Estimates, from a fitted model

Table. ML-estimated highest phonon frequency ω_max [cm⁻¹].
monoclinic CrH12Br(N2F)2 [C2/m]: 3100
monoclinic Ni0.02Cu0.98AgS2O8 [P21/c]: 1200
monoclinic Ag2Se0.8Te0.2 [P21/c]: 200
Ca3IrO2(BO3)2: 1300
C2NiSO6: 1700
CuPd2Cl: 230
K6CaTi7O18: 850
Dy3CdI2Br9: 210
Fe2SeS4 [P213]: 450
Ga2AsHO5: 2100
KAl(NH2)4: 3400
SiFN: 1000
TbBr2F: 360
Ca0.7Eu1.3CoO4: 630
BaGeN2: 820
Fe2C2: 730
GaBiBr4Se: 260
Li2MgV2O7: 950
trigonal Hf0.74Ti0.26Se2 [P-3m1]: 260
monoclinic CaAg2Se2 [C2/c]: 190
Nd2CoBO6: 1100
ZrTaP: 390
Rb4RuO4: 650
Zr0.02Hf0.98: 120
CdB: 770
ZnPHO3: 2100
orthorhombic BaTiGe2O7 [Cmcm]: 940
NiS1.7Se0.3: 460
Al0.67C0.2N0.8: 1400
CsBi2Br7: 180
SmCr2ClO4: 680
K4Co4Br10O: 360